Machine-learning estimates, not calculations

surrogate r2SCAN+rVV10 gives Im-3m Li(110) on Pnma MoGe2(100) a work of separation of 2.1 J/m².